Surrogate-model predictions

NiS(11-20) (R3m) on top of PrOI(001) (P4/nmm) by ML-predicted r2SCAN+rVV10 (remark: this method failed a lab check: work of separation) -> interfacial work of separation 0.3 J/m²
LaSn3(100) (Pm-3m) on top of AgInTe2(001) (I-42d) by ML-predicted r2SCAN+rVV10 (remark: this method failed a lab check: work of separation) -> interfacial work of separation 1.21 J/m²
Ta3B2(111) (P4/mbm) on top of NbAs2(001) (C2/m) by ML-predicted r2SCAN+rVV10 -> interfacial work of separation 3.77 J/m²
YPt3(110) (Pm-3m) on top of Ti3InN(100) (Pm-3m) by ML-predicted r2SCAN+rVV10 -> interfacial work of separation 4.44 J/m²
LiPb(11-20) (R-3m) on top of Re(10-11) (P63/mmc) by ML-predicted r2SCAN+rVV10 -> interfacial work of separation 2.45 J/m²
Co2Si(100) (Pnma) on top of ZnSiN2(010) (Pna21) by ML-predicted r2SCAN+rVV10 (remark: this method failed a lab check: work of separation) -> interfacial work of separation 2.83 J/m²
Im-3m Ra(110) on Pnnm CaBr2(010) by ML-predicted r2SCAN+rVV10 (remark: this method failed a lab check: work of separation) -> interfacial work of separation 0.26 J/m²
Fe(110) on Ta-ended TaB2(0001) (aluminium diboride structure) by ML-predicted r2SCAN+rVV10 (remark: this method has passed no lab check, and failed one on pairs that react) -> interfacial work of separation 5.12 J/m²